Machine-learning estimates for materials that may not exist (not calculations):

Dy-211 (CuDy2BaO5)
functional: ML-r²SCAN
electronic permittivity: 4.67

RuSbO3 in P4_1
functional: ML-r2SCAN+U
predicted band gap: 0.46 eV